Estimates, from a fitted model

Columns: ML-estimated band gap [eV]; ML-estimated thermal conductivity [W/mK]; ML-estimated rigidity modulus [GPa]; ML-estimated characteristic Debye temperature [K]
LiCr4Ta3O12 (lithium chromium tantalum oxide), 1.89 2.51 82 484
NaAgBaO2 (sodium silver barium oxide), 2.72 1.53 26.4 260
SbS2, 1.65 2.02 17.9 218
Rb2PdCl4 (rubidium palladium chloride) (P4/mmm), 1.96 1.15 7.4 162
Bi2Te2.25Se0.75, 0.24 1.07 18.9 166
BeAg2Sn0.6Si0.4Se4, 1.87 0.452 18.9 211
Rb2.25Cs0.75Er3P4S16, 3.02 0.92 13.2 211
Al1.13Ga0.87O3 (aluminum gallium oxide), 6.50 10.8 123 762
Ag0.75H0.25IO4, 2.27 1.33 13.2 206
Eu2Cd0.8Ga0.2P2 (Cmc21), 0.85 1.40 31.6 251
Pd6PSe5I, 1.11 2.17 21.0 187
Tm2P2O7, 7.10 4.42 56 431
HfGeS4, 2.30 2.11 24.5 260
Cs2ZnGa4Se8 (cesium zinc gallium selenide), 2.69 0.87 13.7 180
CsSn0.3Ge0.7Br3, 2.23 0.406 8.0 140
GaN0.8Sb0.2, 1.09 15.4 74 459